Neither calculated nor measured, every value below is a machine-learned model's estimate of what the named method would find. Some random noise has been added.

Going by estimated r2SCAN+rVV10, the relaxed film-substrate work of separation for Pt(111) in contact with rutile-type TiO2(110) across an interface containing 1/2 ML of Mg (remark: this method failed a lab check: a work of adhesion's change between two substrates) should be 2.7 J/m2.
For reference, the estimated r2SCAN work of separation (relaxed, with the impurity staying on whichever surface gives the lower energy) for Rh(111) on Sr-ended SrHfO3(101) (orthorhombic perovskite structure) with an amount of B equivalent to 0.57 ML where the two meet (remark: not checked against measurements) is about 2.3 J/m².
For the Ta(110)/Sr-ended orthorhombic perovskite-type SrHfO3(101) stack with an amount of Zr equivalent to 0.56 ML between the layers (remark: this method failed a lab check: a work of adhesion's change between two substrates), estimated r2SCAN+rVV10 gives the work of adhesion (energy per area to part the interface into relaxed surfaces, leaving the impurity where the energy is lower) as 1.8 J/m².
The entry for the Bi(0001)/MoSi2(101) (molybdenum disilicide structure) stack with S at an areal density of 11.1 nm^-2 between the layers (remark: this method has passed no lab check, and failed one on pairs that react) records the estimated r2SCAN+rVV10 relaxed work of separation (impurity left on the energetically preferred surface) as 0.5 J/m2.
Note that the estimated r2SCAN relaxed work of adhesion for rock salt-type MgO(001) covered first with 6.8e14 atoms/cm² of B and then with Y(0001) (remark: not checked against measurements) is 0.6 J/m².
Property: relaxed work of separation (impurity left on the energetically preferred surface); system: an interface holding an amount of O equivalent to 2/3 ML between Ni(111) and AlF3(11-20) (rhombohedral trifluoride structure) (remark: not checked against measurements); estimated r2SCAN value: 0.44 J/m².
The estimated r2SCAN+rVV10 value of the impurity-modified work of separation for NiAl(110) deposited over 5.8e14 F atoms per square centimetre on B-ended aluminium diboride-type ZrB2(0001) (remark: this method has passed no lab check, and failed one on pairs that react) is 2.5 J/m².
Property: relaxed work of separation (cost per unit area of detaching the film, with the impurity on the more favourable face); system: the Os(0001)/NiGe(111) (MnP structure) stack with Al at a dose of 1.1e15 cm^-2 between the layers (remark: this method has passed no lab check, and failed one on pairs that react); estimated r2SCAN+rVV10 value: 2.9 J/m².
[estimated r2SCAN] The relaxed separation work for an interface holding 1.0e15 atoms/cm² of Al between W(110) and TiC(110) (rock salt structure) (remark: not checked against measurements) is about 3.39 J/m2.
In this work, the relaxed work of separation for the TiN(001)/Ti-ended Ti3AlC2(0001) (312 MAX structure) boundary decorated with O impurities at 8.2e14 cm⁻² (remark: this method has passed no lab check, and failed one on pairs that react) at the estimated r2SCAN+rVV10 level is 1.4 J/m².
In the case of the interface between Au(111) and VB(101) (CrB structure) containing 1 ML of F (remark: not checked against measurements), the relaxed work of separation (impurity left on the energetically preferred surface) from estimated r2SCAN is 0.00 J/m².
Question: For an overlayer of TiN(001) on N-ended TaN(10-12) (tungsten carbide structure) with O impurities at 2.3e14 cm⁻² at the buried interface (remark: not checked against measurements), what is the work of adhesion (energy per area to part the interface into relaxed surfaces, leaving the impurity where the energy is lower) in estimated r2SCAN? Answer: about 1.05 J/m².
According to estimated r2SCAN, the work of separation after relaxation for Mg(0001) on W-ended CuAl2-type W2B(001) with S impurities at 3.2e14 cm⁻² between them (remark: not checked against measurements) equals 1.8 J/m².
According to estimated r2SCAN, the relaxed adhesion energy (work per area to split the interface, minimized over which surface keeps the impurity) for the Pd(111)/ZrO2(001) (tetragonal zirconia structure) interface with a sheet density of 3.9e14 Cr atoms per cm² (remark: not checked against measurements) equals 1.1 J/m².
Q: What is the estimated r2SCAN relaxed separation energy per unit area for the Bi(0001)-on-MoO2(-101) (tugarinovite structure) interface carrying F at a coverage of 2.25 ML (remark: not checked against measurements)? A: 0.44 J/m².
Evaluating the relaxed work of adhesion for a film of Au(001) on FeB-type TiSi(110) with an amount of H equivalent to 0.31 ML at the interface (remark: not checked against measurements) with estimated r2SCAN gives 2.07 J/m2.
